All results below come from a machine-learned surrogate that estimates what the named method would give; none is a calculation or measurement. Some random noise has been added.

Next is Rh(111) in contact with SrHfO3(001) (orthorhombic perovskite structure) across an interface containing 1/3 ML of B (remark: not checked against measurements), where ML-estimated r2SCAN puts the interfacial work of separation at 1.6 J/m².
Applied to the 1NN complex of a single Ag interstitial with Sb occupying one As site in AlAs, ML-estimated HSE06 gives the binding energy (drop in energy from two distant neutral defects to one neutral pair) as about 0.1 eV.
The table lists the ML-estimated r2SCAN segregation energy (final minus initial energy as the dopant leaves the semiconductor interior for the best interface site) for Be occupying one Si site at the junction of TaAl3 and Si(001) (remark: an idealized interface) as -1.76 eV.
Question: For SiGe (F-43m) with the Zr_Ge substitutional defect sitting right next to one Y atom in place of a host Ge atom, what is the binding energy (neutral pair relative to its separate neutral parts, positive if bound) in ML-estimated HSE06? Answer: 0.8 eV.
The ML-estimated HSE06 data give the binding energy for one W atom in an interstitial position directly beside the Ni_Si substitutional defect in SiGe, ordered as zinc blende (the real alloy is random) (remark: all defects neutral) as about 2.2 eV.
For Sc at an interstitial site and Sb occupying one C site in adjacent positions in the 3C-SiC lattice (remark: all defects neutral), the pair binding energy at the ML-estimated HSE06 level of theory is about 0.3 eV.
Applied to the 1NN complex of one H atom in place of a host O atom with a single Cr atom replacing Zr in HfZrO4 (Pc) (remark: all defects neutral), ML-estimated HSE06 gives the binding energy as 0.8 eV.
With the ML-estimated r2SCAN functional, the segregation energy for Ca5Si3 on Ge(001) with Sb on the Ge sublattice at the interface (remark: an idealized interface) works out to -1.3 eV.
In ML-estimated HSE06, the pair stabilization energy (energy saved by combining two neutral defects into a neutral complex) associated with substitutional Te on the O site directly beside one Li atom in an interstitial position in β-Ga2O3 is -0.9 eV.
[ML-estimated HSE06] The pair binding energy (neutral charge states, negative if unbound) for a single W atom replacing Si and substitutional Sb on the Si site side by side in Si is about 1.3 eV.
The interfacial segregation energy (energy at the preferred interface site, taking the semiconductor interior as zero) that ML-estimated r2SCAN assigns to substitutional Se on the Si site at the interface of Ga (α-gallium) on Si(001) (remark: an idealized interface) is -2.83 eV.
